Task: estimate the ML-r²SCAN result for glassy Zn0.79Li0.21O0.895 (remark: a learned potential made the glass).
Answer: static relative permittivity 11.3

Task: estimate the ML-r²SCAN result for glassy Si0.58Ca0.42OxNy (N/(N+O) = 0.24) (remark: a learned potential made the glass).
Answer: static relative permittivity 9.5

Task: estimate the ML-r²SCAN result for amorphous Ta70Zr19Ti11 oxide (remark: a learned potential made the glass).
Answer: static relative permittivity 20.4

Task: estimate the ML-r²SCAN result for glassy La0.86Zr0.14O1.57 (remark: a learned potential made the glass).
Answer: static relative permittivity 26.6

Q: What does ML-r²SCAN give for glassy Si0.62Ca0.24Al0.14OxNy (N/(N+O) = 0.4) (remark: a learned potential made the glass)?
A: The static relative permittivity is 8.8.

Task: estimate the ML-r²SCAN result for glassy Hf19Si15Te66 (remark: a learned potential made the glass).
Answer: static relative permittivity 16.1

Task: estimate the ML-r²SCAN result for amorphous B40Hf35Te25 oxide (remark: a learned potential made the glass).
Answer: static relative permittivity 11.6

Task: estimate the ML-r²SCAN result for amorphous W72N28 at 2.268 g/cm³ (remark: a learned potential made the glass).
Answer: static relative permittivity 17.4